Predictions of a model fitted to DFT for possibly hypothetical materials (not calculations).

Calculations on La2RhGa (space group P-1) with ML-DFT-r2SCAN yield a plasma frequency of 2.43 eV.
Calculations on Bi on S's site in Cu3VS4 (space group P-43m) (in the growth that favours it most) with ML-r2SCAN with HSE06 band edges (remark: further charges may be stable) yield a formation energy with Fermi level in mid gap of 2.24 eV.